ML estimates for real and hypothetical materials (not first-principles results)

formula  symmetry  case  method  remark  result
LiTl2ScBr6  Fm-3m  -  ML-r²SCAN+rVV10  -  electron effective mass 2.6 m0
V5Si3 on 6H-SiC(0001)  -  -  ML-r²SCAN  -  interfacial energy σ 2.7 J/m^2
Ti7H7BrO4  P-1  -  ML-r²SCAN+rVV10  -  compression modulus 75 GPa
CaSc3Zn3Ir2  P-42m  (001)-oriented surface  an ML model of the study of adsorption in HSE06 (starting from r²SCAN's structures)  -  E_ads of CO (HSE06) -1.5 eV
amorphous 71.7ZnO-15.6Ta2O5-12.7SiO2 (mol%)  -  -  ML-r²SCAN+rVV10  a learned potential made the glass  mass density 6.2 g/cm3
HfCoIn5  P4/mmm  -  ML-r²SCAN  -  shear modulus G 35 GPa
BaSe3O9  Pnma  -  ML-HSE  -  formation energy from the elements -1.1 eV per atom
GaP  F-43m  Cr on Ga's site  ML-r²SCAN with HSE06 band edges  further charges may be stable  (0/-1) CTL above the VBM 1.2 eV
Co3SnO8  P63mc  -  ML-r²SCAN+U  -  electron effective mass 13 m0
Fe3(BO3)S3  P-1  -  ML-r²SCAN  -  m_h 2.1 m0
lithium phosphide (Li3P)  Fm-3m  -  ML-HSE  -  clamped-ion dielectric permittivity ε(∞) 6.8
MgSeO4  Cmcm  -  ML-r²SCAN  without LO-TO splitting  highest optical phonon frequency at Γ 956 cm^-1